Estimates for ideal, clean interfaces

compound & theory & interfacial work of separation [J m-2] \\
\hline
AlGaN2(010) [wurtzite (10-10)]/YVO4(110) interface & ML-predicted r2SCAN+rVV10 & 1.1 \\
InGaAs2(100) [zincblende (110)]/FeP2(101) interface & ML-predicted r2SCAN+rVV10 & 1.3 \\